# A fitted model's guesses for materials that may not exist (not simulated directly)

Calculations on Ca2La2Sn2Au5 (P-1) with ML-r2SCAN meta-GGA yield a shear elastic modulus of 24.1 GPa.